Surrogate-model predictions

compound & method & remark & result \\
\hline
Pnma LaYO3(001) on F-43m InP(110) & estimated r2SCAN+rVV10 & - & ideal work of separation (W$_{sep}$) 1.22 J m⁻² \\
Fm$\bar{3}$m cobalt (100) on top of I4/mcm diiron boride (001) & estimated r2SCAN+rVV10 & - & ideal work of separation (W$_{sep}$) 5.75 J m⁻² \\
P$\bar{3}$m1 tantalum hemicarbide (0001) on top of Im$\bar{3}$m chromium (111) & estimated r2SCAN+rVV10 & - & ideal work of separation (W$_{sep}$) 3.93 J m⁻² \\
P63/mmc Ti3SiC2(10-12) on P42/mnm FeGa3(101) & estimated r2SCAN+rVV10 & this method failed a lab check: work of separation & ideal work of separation (W$_{sep}$) 2.64 J m⁻² \\
P6$_3$/mmc niobium gallium carbide (10$\bar{1}$0) on top of Pm$\bar{3}$m TiRu (110) & estimated r2SCAN+rVV10 & - & ideal work of separation (W$_{sep}$) 2.77 J m⁻² \\
Pnma platinum silicide (011) on top of Pm$\bar{3}$m AuZn (110) & estimated r2SCAN+rVV10 & - & ideal work of separation (W$_{sep}$) 2.15 J m⁻² \\
Cmcm ZrGe2(001) on P-3m1 AgScSe2(10-14) & estimated r2SCAN+rVV10 & this method failed a lab check: work of separation & ideal work of separation (W$_{sep}$) 1.4 J m⁻² \\
P4/nmm PaAs2(001) on P21/m HfTe3(001) & estimated r2SCAN+rVV10 & - & ideal work of separation (W$_{sep}$) 0.71 J m⁻² \\
Pm-3m TmMg(100) on Pna21 ZnSiN2(100) & estimated r2SCAN+rVV10 & this method failed a lab check: work of separation & ideal work of separation (W$_{sep}$) 2.97 J m⁻² \\
Pm$\bar{3}$m HoTl (111) on top of P$\bar{3}$1c Ti$_3$O (10$\bar{1}$0) & estimated r2SCAN+rVV10 & - & ideal work of separation (W$_{sep}$) 2.77 J m⁻² \\
Pnma nickel monosilicide (011) on top of C2/c bismuth vanadate (110) & estimated r2SCAN+rVV10 & this method failed a lab check: work of separation & ideal work of separation (W$_{sep}$) 1.33 J m⁻² \\
P3$_1$21 tellurium (10$\bar{1}$0) on top of R$\bar{3}$m gallium germanium telluride (0001) & estimated r2SCAN+rVV10 & - & ideal work of separation (W$_{sep}$) 0.24 J m⁻² \\
I4/mcm Ni2B(101) on I41/amd YSi2(101) & estimated r2SCAN+rVV10 & - & ideal work of separation (W$_{sep}$) 3.84 J m⁻² \\
Pm$\bar{3}$m cesium auride (110) on top of P$\bar{4}$m2 AlInAs$_2$ (001) [zincblende (100)] & estimated r2SCAN+rVV10 & - & ideal work of separation (W$_{sep}$) 0.74 J m⁻² \\
P-6m2 WN(0001) on P63/mmc Re(0001) & estimated r2SCAN+rVV10 & - & ideal work of separation (W$_{sep}$) 7.96 J m⁻² \\
R-3m NaInS2(10-14) on Fm-3m Mg2Ge(111) & estimated r2SCAN+rVV10 & - & ideal work of separation (W$_{sep}$) 0.83 J m⁻² \\
R$\bar{3}$m AgScO$_2$ (01$\bar{1}$2) on top of R$\bar{3}$m RbLaSe$_2$ (10$\bar{1}$4) & estimated r2SCAN+rVV10 & - & ideal work of separation (W$_{sep}$) 0.68 J m⁻² \\
Pnma nickel germanide (101) on top of P$\bar{3}$m1 AgScSe$_2$ (10$\bar{1}$0) & estimated r2SCAN+rVV10 & this method failed a lab check: work of separation & ideal work of separation (W$_{sep}$) 1.48 J m⁻² \\
ruthenium (0001) deposited on rhombohedral trifluoride-structured aluminum fluoride (11$\bar{2}$0) & estimated r2SCAN+rVV10 & this method failed a lab check: a work of adhesion's change between two substrates & separation work 0.36 J m⁻² \\
Pm$\bar{3}$n niobium-tin (110) on top of Fm$\bar{3}$m LaMg$_3$ (110) & estimated r2SCAN+rVV10 & - & ideal work of separation (W$_{sep}$) 2.83 J m⁻² \\
Pm$\bar{3}$m thorium monotelluride (110) on top of P4$_2$/n Zr$_3$Si (100) & estimated r2SCAN+rVV10 & - & ideal work of separation (W$_{sep}$) 2.44 J m⁻² \\
P6/mmm scandium diboride (0001) on top of P$\bar{4}$m2 AlInAs$_2$ (112) [zincblende (110)] & estimated r2SCAN+rVV10 & this method failed a lab check: work of separation & ideal work of separation (W$_{sep}$) 2.32 J m⁻² \\
Fm$\bar{3}$m magnesium stannide (110) on top of R$\bar{3}$m thallium bismuth telluride (10$\bar{1}$4) & estimated r2SCAN+rVV10 & - & ideal work of separation (W$_{sep}$) 0.92 J m⁻² \\
Pm$\bar{3}$m YMg (110) on top of Cmce BaB$_2$Se$_6$ (001) & estimated r2SCAN+rVV10 & this method failed a lab check: work of separation & ideal work of separation (W$_{sep}$) 2.48 J m⁻² \\